Surrogate-model predictions

sinoite (Si₂N₂O), carbon–tin complex (C_N–Sn_Si) by ML-predicted HSE → binding energy (positive if they attract) (C_N(-1) + Sn_Si(0) → C_N–Sn_Si(-1)) 0.28 eV
GaN, manganese–zinc complex (Mn_Ga–Zn_Ga) by ML-estimated HSE → binding energy (positive if they attract) (Mn_Ga(+2) + Zn_Ga(-1) → Mn_Ga–Zn_Ga(+1)) 1.09 eV
A-type La₂O₃, magnesium–chromium complex (Mg_La–Crᵢ) by surrogate HSE → binding energy (positive if they attract) (Mg_La(-1) + Cr_i(-2) → Mg_La–Cr_i(-3)) 0.27 eV
ZnO, chlorine–magnesium complex (Cl_O–Mg_Zn) by ML-estimated HSE → binding energy (positive if they attract) (between neutral defects) -0.11 eV
MgO (Fm-3m), F on O's site next to interstitial vanadium (V, which isn't a vacancy) by surrogate HSE → binding energy (positive if they attract) (Fermi level at mid-gap) -0.84 eV
rutile SnO2 (P42/mnm), Ca on Sn's site next to interstitial vanadium (V, which isn't a vacancy) by ML-estimated HSE → binding energy (positive if they attract) (Ca_Sn(-1) + vanadium_i(+3) → Ca_Sn–vanadium_i(+2)) 2.49 eV
monoclinic Ga₂O₃, carbon–carbon complex (C_Ga–C_O) by ML-HSE → binding energy (positive if they attract) (C_Ga(+1) + C_O(-1) → C_Ga–C_O(0)) 2.59 eV
monoclinic HfO₂ (P2₁/c, No. 14), lithium substitutional on hafnium next to a vanadium interstitial defect by estimated HSE → binding energy (positive if they attract) (between neutral defects) 8.97 eV
zinc-blende InP (F-43m), As on In's site next to Zn on In's site by surrogate HSE → binding energy (positive if they attract) (Fermi level at the conduction band's bottom) 0.06 eV
2H-WS2 (P63/mmc), Se on S's site next to a vacancy of W by surrogate HSE → binding energy (positive if they attract) (Se_S(0) + v_W(0) → Se_S–v_W(0)) 0.19 eV
zinc-blende AlAs (F-43m), Be on Al's site next to K on Al's site by surrogate HSE → binding energy (positive if they attract) (Be_Al(-1) + K_Al(0) → Be_Al–K_Al(-1)) 0.5 eV
antiferrodistortive SrTiO₃, rhenium–vacancy complex (Re_Ti–V_O) by ML-estimated HSE → binding energy (positive if they attract) (between neutral defects) 0.3 eV